Surrogate-model predictions

Crystal; Case; Method; Remark; (+1/0) charge transition level above the VBM [eV]
baddeleyite-type HfO2; complex of Hf-site B and Hf-site Lu (B(Hf)–Lu(Hf)); estimated HSE06; shallow levels aren't counted; 0.56